Machine-learning estimates, not calculations

When the Ta–H complex (Ta(Zn)–H(i)) in indium gallium zinc oxide InGaZnO4 in P2/m, #10 (an ordered alloy) is calculated with ML-predicted DFT-HSE06, the association energy (Fermi level at the conduction band minimum, energy cost of separating the pair) is -0.16 eV.